Zr2RuNiSb2 [R3m] | ML-DFT-r2SCAN | low-frequency dielectric constant: 24.9
In2Ge3As [P1], temperature: 300 | ML-DFT-r2SCAN | κL (avg., isotopically pure, 300 K, r2SCAN-BTE): 11.1 W/(m K)
β-beryllium nitride, Cu substitutional on Be | an ML model of the study of a defect (r²SCAN, against HSE06's band edges, with one trapped carrier's self-interaction removed) (remark: further charges may be stable) | defect formation energy E_f (EF at midgap, most favorable chemical potentials): 2.40 eV
(01-12)-oriented CdPtCl6 surface [R-3], from the bulk band edges | ML-DFT-r2SCAN | IP: 7.88 eV
I-42d AgAlS2(101) on P41212 TeO2(101) | ML-r²SCAN+rVV10 with HSE06 band edges | hole barrier from AgAlS2 into TeO2: 1.39 eV
Pt3CTe [P-3m1] | ML-r²SCAN, quasi-harmonic to first order | αV/3 at 300 K (r2SCAN): 10.0 ×10⁻⁶ K⁻¹
amorphous Na71Co29 at 2.404 g/cm³ | ML-r²SCAN+rVV10 (remark: a learned potential made the glass) | E-modulus: 35.4 GPa
WSO4 [Pnma] | ML-r²SCAN+U | effective mass of electrons: 1.83 m_0
Mg2SiO4 [Pnma], neutral Mg vacancy, Mg-rich | ML-r²SCAN+U | formation energy E_f: 9.83 eV
LaYO3/Ba0.5Sr0.5ZrO3 interface (substrate: BiIn0.5Y0.5O3(001)) | an ML model of a dielectric-dependent hybrid with spin–orbit coupling (remark: this method failed a lab check) | electron barrier from LaYO3 into Ba0.5Sr0.5ZrO3: -1.84 eV
Sc2H7W2C6N9 [Cc] | ML-HSE06 with spin-orbit coupling where it matters, over all directions | effective mass of electrons: 2.34 m_0
Zn(OH)Cl [P63mc] | ML-r²SCANh (remark: without LO-TO splitting) | highest optical phonon frequency at Γ: 3775 cm⁻¹
Al2C4As2N2H16S7 [C2/c] | ML-DFT-HSE06 | predicted VBM–CBM gap: 3.75 eV
monolayer GaSe contacted by Ta2Se | ML-r²SCAN+rVV10 with HSE06 band edges (remark: this method failed a lab check) | Schottky barrier to the conduction band: 0.50 eV
Ta3MnGe3Bi2Ru3 [Pmm2] | ML-DFT-r2SCAN | predicted VBM–CBM gap: 0.00 eV
CuScO2 (copper scandium oxide) [R-3m] | ML-DFT-r2SCAN | high-frequency dielectric constant ε∞ (r2SCAN): 5.52
Sr5Si2N6 [C2/m], N vacancy, in the growth that favours it most | ML-r²SCAN with HSE06 band edges (remark: further charges may be stable) | defect formation energy at mid-gap: 0.55 eV
crystalline NbTa on amorphous Al2O3 with 2 O/nm² between them | ML-DFT-r2SCAN (remark: a learned potential made the glass; this method failed a lab check) | EWF: 3.97 eV
CoCu3 [Pm-3m] | ML-DFT-r2SCAN | bulk modulus: 167 GPa
CaHf2O4 [Pmmn] | ML-r²SCAN+U | effective mass of electrons: 1.03 m_0
In0.5Al0.5As/GaAs0.3125P0.6875 on InP(001) | ML-HSE06 with spin–orbit coupling (remark: this method failed a lab check) | electron barrier from In0.5Al0.5As into GaAs0.3125P0.6875: -0.11 eV
RhGeF6 [P-1], Rh vacancy, in the growth that favours it most | ML-r²SCAN with HSE06 band edges (remark: further charges may be stable) | defect formation energy at mid-gap: 0.86 eV
CoGa3/InAlP2 (110) | ML-DFT-r2SCAN | γ_int: 0.85 J m⁻²
RuPt3 [Pm-3m], neutral Pt vacancy, Pt-rich | ML-DFT-r2SCAN | formation energy E_f: 1.09 eV